Estimates, from a fitted model

# ML-estimated atomic volume [Å³]; ML-estimated θ_D [K]
Pd3As4H20C4N2O12 (C2/c, no. 15) 10.56, 244
FeSb2Se4Br (C2/m, no. 12) 26.1, 169
Rb2LaNb2IO7 18.46, 288
La4KMnI8 40.2, 128
NaSbS3 24.6, 210
CsTa2AsS10 25.1, 183
CuH16Cl2S4O4N8 10.87, 286
Ir3Sr7 32.8, 161